A fitted model's guesses (not calculations):

We ran ML-r2SCAN+rVV10 on bilayer TaS₂Cl₂ (remark: this method failed a lab check) and found that its work of separation is 0.228 J/m².
When bilayer CeSiP₂Se₆ is calculated with ML-r2SCAN+rVV10 (remark: this method failed a lab check), the work of separation is 0.256 J/m².
We ran ML-r2SCAN+rVV10 on bilayer RhBr₃ (remark: this method failed a lab check) and found that its work of separation is 0.227 J/m².
We ran ML-r2SCAN+rVV10 on bilayer GeS₂ (remark: this method failed a lab check) and found that its work of separation is 0.243 J/m².
When bilayer InPS4 is calculated with ML-r2SCAN+rVV10 (remark: this method failed a lab check), the work of separation is 0.237 J/m².
We ran ML-r2SCAN+rVV10 on bilayer InS (remark: this method failed a lab check) and found that its work of separation is 0.244 J/m².
When bilayer TaCd2Te2 is calculated with ML-r2SCAN+rVV10 (remark: this method failed a lab check), the work of separation is 0.349 J/m².
We ran ML-r2SCAN+rVV10 on bilayer NiCl₂O₈ (remark: this method failed a lab check) and found that its work of separation is 0.186 J/m².